{"compound": "ScB₂ deposited on 3C-SiC(110)", "method": "ML-r²SCAN with HSE06 band edges", "remark": "this method failed a lab check", "n-type barrier height [eV]": 0.65}
{"compound": "RuB₂ deposited on Si(111), with interfacial O", "method": "ML-r²SCAN with HSE06 band edges", "remark": "this method failed a lab check", "n-type barrier height [eV]": 0.58}
{"compound": "IrSn deposited on GaN(0001)", "method": "ML-r²SCAN with HSE06 band edges", "remark": "this method failed a lab check", "n-type barrier height [eV]": 1.00}
{"compound": "VSb2 on diamond(111)", "method": "ML-r²SCAN with HSE06 band edges", "remark": "this method failed a lab check", "n-type barrier height [eV]": 3.94}